Neural-network predictions for materials that may not exist

ML-HSE gives a mercury-on-selenium antisite (Hg<sub>Se</sub>) in BeHgSe<sub>2</sub> [P3m1, trigonal] (remark: further charges may be stable) a transition level above valence band (+1/0) of 1.00 eV.
ML-r2SCAN+rVV10 with HSE06 band edges gives the Pt<sub>3</sub>Sn (111)/ML Sb<sub>2</sub>Te<sub>3</sub> junction (remark: this method failed a lab check) an electron barrier of -0.02 eV.
ML-r2SCAN+rVV10 predicts that F-43m ZnS (110) on a Fd-3m YRh<sub>2</sub> (110) substrate (remark: this method failed a lab check) has a work of separation of 2.07 J/m².
ML-RPBE gives the (010) surface of Pd13Te2 [P-1] an adsorption energy of H by RPBE of -0.40 eV.
ML-r2SCAN, quasi-harmonic to first order predicts that C4H12Cl2FeO4 [P21/c] has a mean linear thermal expansion at 300 K by r2SCAN of 24.0 10⁻⁶/K.
ML-r2SCAN+rVV10 gives InSnCl<sub>3</sub>(10-11) [R3c, rhombohedral] a surface energy of 0.18 J/m2.
ML-r2SCAN+rVV10 with HSE06 band edges predicts that a hydrogen-for-tellurium substitution (H<sub>Te</sub>) in Cs<sub>2</sub>MgCd<sub>2</sub>Te<sub>4</sub> [Ibam, orthorhombic] (in the growth that favours it most) (remark: further charges may be stable) has a formation energy with Fermi level in mid gap of 1.93 eV.
ML-r2SCAN+rVV10 predicts that rubidium sulfide (Rb<sub>2</sub>S) [Pnma, orthorhombic] has a mean electron effective mass of 0.32 m_e.
ML-HSE predicts that La<sub>3</sub>BeHg<sub>3</sub>GeS<sub>10</sub> [P-1, triclinic] has an electronic permittivity of 6.29.
ML-GGA-PBEsol predicts that NbPt<sub>9</sub>Ga<sub>2</sub> [P4/mmm, tetragonal] has a bulk modulus of 257 GPa.
ML-r2SCAN with HSE06 band edges gives Au on Gd's site in Gd4GeO8 [Pmmm] (remark: further charges may be stable) a transition level above valence band (0/-1) of 1.83 eV.
ML-r²SCAN predicts that TaCsB<sub>4</sub>(0001) [P6/mmm, hexagonal] has a surface energy of 0.20 J/m2.
ML-r²SCAN predicts that NiSc on amorphous ZrO2 with 7 O/nm² between them (remark: a learned potential made the glass) has a unrelaxed work of separation of 3.86 J/m².
ML-r²SCAN gives L12 DyAl<sub>3</sub>(100) an adsorption energy of CH3 by r2SCAN of 0.20 eV.
ML-HSE06+SOC predicts that Si0.125Ge0.875/Si0.1875Ge0.8125 on Si0.75Ge0.25(001) (remark: this method failed a lab check) has a hole barrier from the first layer into the second of 0.07 eV.
ML-HSE06+SOC gives In0.6875Al0.3125As/MgS0.4375Se0.1875Te0.375 on ZnTe(001) (remark: this method failed a lab check) a hole barrier from the first layer into the second of 0.99 eV.
ML-r2SCAN+rVV10 with HSE06 band edges gives Fm-3m ScAs(100) on P-3m1 La2O2S(0001) (remark: this method failed a lab check) an electron barrier of 1.42 eV.
ML-r²SCAN predicts that largely disordered AgRe on top of a-HfO<sub>2</sub>, interfacial oxygen 7 nm⁻² (remark: a learned potential made the glass) has a unrelaxed work of separation of 2.38 J/m².
ML-r2SCAN+rVV10 with HSE06 band edges gives P6<sub>3</sub>/mmc MoS<sub>2</sub> (0001) on I-42d MgGeP<sub>2</sub> (101) a valence offset (film less substrate) of -0.34 eV.
ML-r2SCAN with HSE06 band edges predicts that NbNi<sub>3</sub> in contact with InGaAs<sub>2</sub> (001) (remark: this method failed a lab check) has an electron barrier of -0.01 eV.
ML-r²SCAN predicts that a-SiO<sub>2</sub>/a-HfO<sub>2</sub> (oxide layer: 75% Na + 25% Lu) (remark: a learned potential made the glass; this method failed a lab check; the HfO2 is largely crystalline) has a threshold shift of -1.337 V.
ML-r2SCAN+rVV10 gives P-6m2 NbN (10-10) on a Fm-3m TaN (100) substrate (remark: this method failed a lab check) a work of separation of 3.06 J/m².
ML-r2SCAN+rVV10 gives CoIrO<sub>5</sub> [P2<sub>1</sub>/m, monoclinic] a predicted band gap of 0.00 eV.
ML-r²SCAN predicts that Cd<sub>3</sub>Hg<sub>3</sub>Te<sub>4</sub>Se<sub>2</sub> [R3m, rhombohedral] has an electronic permittivity of 10.9.